MnTiO₃(011̄2) (R3̄)/KZnF₃(110) (Pm3̄m) interface | ML-r2SCAN+rVV10 with HSE06 band edges | barrier height for electrons going from KZnF₃ to MnTiO₃: -0.3 eV
CdF₂(110) (Fm3̄m)/Bi₂OS₂(001) (P4/nmm) interface, lattice match 2 | ML-r2SCAN+rVV10 with HSE06 band edges | barrier height for electrons going from Bi₂OS₂ to CdF₂: 0.9 eV
Cmcm InVO4(001) on P63mc ZnO(11-20), fit 2 | ML-r2SCAN+rVV10 with HSE06 band edges | barrier height for electrons going from ZnO to InVO₄: 1.1 eV
Ba₃In₂O₆(001) (I4/mmm)/LiTaO₃(112̄0) (R3c) interface | ML-r2SCAN+rVV10 with HSE06 band edges | barrier height for electrons going from LiTaO₃ to Ba₃In₂O₆: -1.9 eV
Fm-3m RbH(110) on Ia-3 Y2O3(110) | ML-r2SCAN+rVV10 with HSE06 band edges | barrier height for electrons going from Y₂O₃ to RbH: -0.6 eV
Ge(111) (Fd3̄m)/LiZnP(110) (F4̄3m) interface | ML-r2SCAN+rVV10 with HSE06 band edges | barrier height for electrons going from LiZnP to Ge: -0.4 eV
RbHoO₂(0001) (R3̄m)/PdS(001) (P4₂/m) interface | ML-r2SCAN+rVV10 with HSE06 band edges (remark: 4f levels left out) | barrier height for electrons going from PdS to RbHoO₂: 4.3 eV
CaO₂H₂(0001) (P3̄m1)/HgCdTe₂(001) (P4̄m2) [zincblende (100)] interface | ML-r2SCAN+rVV10 with HSE06 band edges | barrier height for electrons going from HgCdTe₂ to CaO₂H₂: 4.1 eV
KCl(100) (Fm3̄m)/Bi₂Te₃(0001) (R3̄m) interface | ML-r2SCAN+rVV10 with HSE06 band edges | barrier height for electrons going from Bi₂Te₃ to KCl: 4.3 eV
Pnma CaSnO3(001) on Pnma SrGd2O4(001), fit 2 | ML-r2SCAN+rVV10 with HSE06 band edges (remark: 4f levels left out) | barrier height for electrons going from SrGd₂O₄ to CaSnO₃: -2.0 eV
In₄Te₃(010) (Pnnm)/HfO₂(210) (Pca2₁) interface | ML-r2SCAN+rVV10 with HSE06 band edges | barrier height for electrons going from HfO₂ to In₄Te₃: -2.0 eV
NiSi₃P₄(102) (I4̄2m)/Tb₂O₂Te(102) (I4/mmm) interface, lattice match 2 | ML-r2SCAN+rVV10 with HSE06 band edges (remark: 4f levels left out) | barrier height for electrons going from Tb₂O₂Te to NiSi₃P₄: -0.3 eV
AgGaS₂(101) (I4̄2d)/CsGeI₃(112̄0) (R3m) interface, lattice match 2 | ML-r2SCAN+rVV10 with HSE06 band edges | barrier height for electrons going from CsGeI₃ to AgGaS₂: 0.7 eV
Fm-3m K2S(110) on Pmn21 AgCu2PS4(010) | ML-r2SCAN+rVV10 with HSE06 band edges | barrier height for electrons going from AgCu₂PS₄ to K₂S: 0.5 eV
BeS(110) (F4̄3m)/Rb₂Te(110) (Fm3̄m) interface | ML-r2SCAN+rVV10 with HSE06 band edges | barrier height for electrons going from Rb₂Te to BeS: 0.5 eV
SnWO₄(010) (Pnna)/SiGe(110) (F4̄3m) interface | ML-r2SCAN+rVV10 with HSE06 band edges | barrier height for electrons going from SiGe to SnWO₄: -0.3 eV